Compound	Symmetry	Case	Method	Remark	Result
(1 1 0) tetragonal K2TeCl4 surface	I4/mmm	-	ML-r²SCAN+rVV10	-	E_surf 0.19 J/m²
Ta2GaRe4B2Ru	P1	(111) surface	ML-DFT-r2SCAN	-	E_surf 2.95 J/m²
RbMnF4	R32	-	ML-DFT-HSE06	-	predicted band-gap energy 3.48 eV
LaOCl(001) (matlockite structure) with a Ru(0001) overlayer	-	-	ML-r²SCAN+rVV10 with HSE06 band edges	-	Ec − EF at the interface 1.78 eV
PtTe2–diamond(001) interface	-	-	ML-r²SCAN with HSE06 band edges	this method failed a lab check	Ec − EF at the interface 4.05 eV
triclinic barium gallium palladium oxide Ba5GaPd9O24	P-1	-	ML-DFT-r2SCAN	-	modulus of rigidity 34.6 GPa
rhombohedral ScAl9In4Ag2 intermetallic	R3m	-	ML-DFT-r2SCAN	-	bare plasma frequency ωpl 5.08 eV
a-Si0.8Ti0.2OxNy (N/(N+O) = 0.36)	-	-	ML-DFT-r2SCAN	a learned potential made the glass	energy of formation per atom -2.18 eV atom⁻¹